rhombohedral MgNbPtV2 (space group R3m) was studied in ML-r²SCAN, where its highest plasma frequency equals 3.0 eV.
tetragonal AlPt5 (space group P4/mmm) was studied in ML-r²SCAN, where its rms Fermi velocity equals 4.7 ×10⁵ m/s.
Within ML-r2SCAN+rVV10, the Na(110)/β-NaFeO2-structured LiGaO2(010) interface (remark: this method failed a lab check) is found to have a work of adhesion (at most twice the metal's surface energy) of 0.5 J/m².
Within ML-r²SCAN, Cu5Ir (space group C2/m) is found to have an elastic constant (C33) of 273 GPa.
Within ML-r2SCAN+rVV10 and r2SCAN, SrLi2TiSe3S (space group P1) is found to have a largest shear thickness coupling k2 of 2 %.
rhombohedral InSc2Se4 (space group R-3m) was studied in ML-r2SCAN+rVV10, where its colour CIELAB (L*) equals 61.
C14 Laves phase GdOs2 was studied in ML-r²SCAN, where its interband ε2 (5 eV) equals 11.
Within ML-r²SCAN, the (010) surface of triclinic Mo2Na2S3 (space group P-1) (from the bulk band edges) is found to have an electron affinity of 2.2 eV.